Surrogate-model predictions

crystal, functional, remark, result
TiAl(110) on monoclinic ZrO₂(111), ML-predicted r2SCAN+rVV10, this method failed a lab check: work of separation, work per unit area to separate the interface into two free surfaces 1.64 J/m2
MgAl₂O₄(100) on Co₃O₄(100), ML-predicted r2SCAN+rVV10, -, work per unit area to separate the interface into two free surfaces 5.03 J/m2
MgF₂(110) on BaZrO₃(110), ML-predicted r2SCAN+rVV10, -, work per unit area to separate the interface into two free surfaces 0.94 J/m2
MgSe₂(110) on BeF₂(10-11), ML-predicted r2SCAN+rVV10, -, work per unit area to separate the interface into two free surfaces 1.03 J/m2
YCu₅(0001) on SnO₂(101), ML-predicted r2SCAN+rVV10, this method failed a lab check: work of separation, work per unit area to separate the interface into two free surfaces 2.8 J/m2
Pt(111) on Au(110), ML-predicted r2SCAN+rVV10, -, work per unit area to separate the interface into two free surfaces 2.9 J/m2
Ta₂C(0001) on NdMg₂(111), ML-predicted r2SCAN+rVV10, -, work per unit area to separate the interface into two free surfaces 3.05 J/m2
In(101)/IrO₂(110) interface, ML-predicted r2SCAN+rVV10, "this method has passed no lab check, and failed one on pairs that react", reversible work per unit area to separate the interface into two free surfaces 2.3 J/m2
Pd(111)/Mo₂C(110) interface, ML-predicted r2SCAN+rVV10, "this method has passed no lab check, and failed one on pairs that react", reversible work per unit area to separate the interface into two free surfaces 4.21 J/m2
ZrW₂(111) on RuAl₂(001), ML-predicted r2SCAN+rVV10, this method failed a lab check: work of separation, work per unit area to separate the interface into two free surfaces 4.37 J/m2
Nb₅Se₄(100) on YZn(100), ML-predicted r2SCAN+rVV10, -, work per unit area to separate the interface into two free surfaces 1.78 J/m2
InSb(110) on LaTaO₄(100), ML-predicted r2SCAN+rVV10, -, work per unit area to separate the interface into two free surfaces 0.45 J/m2
TiAl(101)/W₂B(101) interface, ML-predicted r2SCAN+rVV10, "this method has passed no lab check, and failed one on pairs that react", reversible work per unit area to separate the interface into two free surfaces 4.47 J/m2
I4/mcm Nb5Ge3(110) on R-3c TeO3(01-12), ML-predicted r2SCAN+rVV10, this method failed a lab check: work of separation, work per unit area to separate the interface into two free surfaces 6.71 J/m2
LiPd(10-10) on ZnGa₂O₄(100), ML-predicted r2SCAN+rVV10, this method failed a lab check: work of separation, work per unit area to separate the interface into two free surfaces 2.33 J/m2
I4/mmm TiGa3(001) on Pm-3m TmMg(100), ML-predicted r2SCAN+rVV10, -, work per unit area to separate the interface into two free surfaces 3.22 J/m2